Values estimated by a neural network for possibly hypothetical materials (not first-principles results)

We ran ML-r2SCAN on Ho2Zn13Cu8Si2Ru (space group Amm2) and found that its reflectance (λ = 550 nm) is 62 %. When Ga2SSn (space group I-42d, no. 122) is calculated with ML-r2SCAN, the maximum phonon frequency is 307 1/cm. When Ag2GeSiO4 (space group Pmn21) is calculated with ML-r2SCAN, the atomic volume is 14 Å³ per atom. We ran ML-r2SCAN on Ca7Ge13Ni4 (space group P4/m, no. 83) and found that its plasmonic quality factor −ε1/ε2 at 633 nm is 0.0.